Surrogate-model predictions

- rhombohedral PdCoO2 (01-12)/cubic Co (100) junction: estimated r²SCAN+rVV10 work of separation 2.99 J/m2
- Pm-3m NiAl(110) on Cmcm YGe(001): estimated r²SCAN+rVV10 work of separation 2.14 J/m2
- Pm-3m TmAu(110) on Fd-3m C(100): estimated r²SCAN+rVV10 (remark: this method failed a lab check: work of separation) work of separation 2.92 J/m2
- cubic ZrW2 (111)/cubic ScPt3 (100) junction: estimated r²SCAN+rVV10 work of separation 5.51 J/m2
- orthorhombic NiB (010)/tetragonal Mo2N (101) junction: estimated r²SCAN+rVV10 work of separation 3.91 J/m2
- tetragonal Pd4Se (110)/cubic NiO (100) junction: estimated r²SCAN+rVV10 (remark: this method failed a lab check: work of separation) work of separation 1.66 J/m2
- cubic HfRu (111)/hexagonal AuSn (0001) junction: estimated r²SCAN+rVV10 work of separation 4.08 J/m2
- hexagonal Nb2AlC (0001)/orthorhombic BaZnOS (010) junction: estimated r²SCAN+rVV10 (remark: this method failed a lab check: work of separation) work of separation 1.77 J/m2
- hexagonal MoC (11-20)/rhombohedral RbLaSe2 (0001) junction: estimated r²SCAN+rVV10 (remark: this method failed a lab check: work of separation) work of separation 0.3 J/m2
- tetragonal K2HgO2 (110)/hexagonal CdSe (10-10) junction: estimated r²SCAN+rVV10 work of separation 0.53 J/m2
- cubic V (110)/cubic NbIr3 (100) junction: estimated r²SCAN+rVV10 work of separation 6.29 J/m2
- rhombohedral As (0001)/hexagonal MoSe2 (0001) junction: estimated r²SCAN+rVV10 (remark: this method failed a lab check: work of separation) work of separation 0.32 J/m2
- I4/mmm WSi2(001) on Pnnm CaBr2(110): estimated r²SCAN+rVV10 (remark: this method failed a lab check: work of separation) work of separation 0.35 J/m2
- cubic TaN (100)/tetragonal BaO2 (001) junction: estimated r²SCAN+rVV10 (remark: this method failed a lab check: work of separation) work of separation 1.83 J/m2
- P6322 Ni3N(0001) on F-43m AlAs(111)A: estimated r²SCAN+rVV10 (remark: this method failed a lab check: work of separation) work of separation 2.6 J/m2
- rhombohedral Sb (01-15)/hexagonal GaS (0001) junction: estimated r²SCAN+rVV10 (remark: this method failed a lab check: work of separation) work of separation 0.18 J/m2
- orthorhombic V2B3 (010)/cubic SrTl (100) junction: estimated r²SCAN+rVV10 work of separation 2.44 J/m2
- cubic C (110)/trigonal GeO2 (01-11) junction: estimated r²SCAN+rVV10 work of separation 1.51 J/m2
- tetragonal Ta4N5 (001)/orthorhombic CdUO4 (010) junction: estimated r²SCAN+rVV10 (remark: this method failed a lab check: work of separation) work of separation 2.48 J/m2
- P-421c Pd4S(100) on P63/mmc Be(10-10): estimated r²SCAN+rVV10 work of separation 4.29 J/m2
- cubic Ta (110)/cubic ScPt3 (100) junction: estimated r²SCAN+rVV10 work of separation 6.07 J/m2
- orthorhombic ZrPtGe (001)/tetragonal AlGaAs2 (100) [zincblende (110)] junction: estimated r²SCAN+rVV10 (remark: this method failed a lab check: work of separation) work of separation 1.83 J/m2
- cubic HfMo2 (100)/orthorhombic Cr3C2 (001) junction: estimated r²SCAN+rVV10 work of separation 5.24 J/m2
- Fm-3m KCl(100) on Pnma TcP3(100): estimated r²SCAN+rVV10 work of separation 0.27 J/m2